Properties predicted by machine learning (not calculations).

Compound & Symmetry & System & Method & Remark & Result \\
\hline
amorphous Sr32Sn9Se59 & - & - & ML-r²SCAN & a learned potential made the glass & static dielectric constant 15.1 \\
Zn2CdGe3As3P3 & R3 & As vacancy & ML-DD-RSH-CAM & further charges may be stable & transition level above valence band (0/-1) 0.46 eV \\